Machine-learning estimates

ML-r²SCAN+rVV10 run on BaEu₂Cd₃Ag₉I₁₅ (P3̄1m) finished: effective mass of holes = 7.3 mₑ
an ML model of a learned potential run on a-Se₀.₂₉Sb₀.₂₃V₀.₁₉S₀.₁₉As₀.₁ finished: mass density ρ_m = 4.61 g cm⁻³
ML-DFT-r2SCAN run on YNi (Pnma), neutral missing Ni atom (V_Ni), Ni-rich finished: defect formation enthalpy ΔH_f = 0.95 eV
ML-DFT-HSE06 run on B₁₂H₈O₄Y (Pbca) finished: predicted band gap E_g = 4.16 eV
ML-HSE06 with spin–orbit coupling run on interface of Al₀.₃₇₅Ga₀.₆₂₅N with Mg₀.₁₂₅Cd₀.₁₈₇₅Zn₀.₆₈₇₅O, coherently strained to (0001)-oriented In₀.₂₅Ga₀.₇₅N (remark: this method failed a lab check) finished: electron barrier from Al₀.₃₇₅Ga₀.₆₂₅N into Mg₀.₁₂₅Cd₀.₁₈₇₅Zn₀.₆₈₇₅O = -0.92 eV
ML-r²SCANh run on BaRa₂Zr₄NiO₁₂ (P1̄) (remark: without LO-TO splitting) finished: highest Γ-point phonon frequency = 765 cm⁻¹
ML-r²SCAN+rVV10 with HSE06 band edges run on δ-NbN(100) contact on Cu₂ZnGeS₄(110) (remark: this method failed a lab check) finished: Schottky barrier height for electrons = 0.61 eV
ML-r²SCAN with HSE06 band edges run on AlGaSb₂(001) contacted by ScZn (remark: this method failed a lab check) finished: Schottky barrier height for electrons = 0.31 eV
ML-DFT-r2SCAN run on Mo₂N (dimolybdenum nitride) (Cmcm), (311) surface finished: surface energy = 2.60 J/m2
ML-r²SCAN+U run on Sr4BMoO8 (C2/c) finished: formation energy = -2.94 eV per atom
ML-r²SCAN+rVV10 run on RuAl(110) on a HfSiO₄(101) substrate (remark: this method failed a lab check) finished: work of separation = 1.43 J/m2
ML-HSE06 with spin–orbit coupling run on interface of GaAs with Al₀.₁₈₇₅Ga₀.₈₁₂₅As, coherently strained to (001)-oriented In₀.₁₂₅Ga₀.₈₇₅As (remark: this method failed a lab check) finished: electron barrier from GaAs into Al₀.₁₈₇₅Ga₀.₈₁₂₅As = 0.12 eV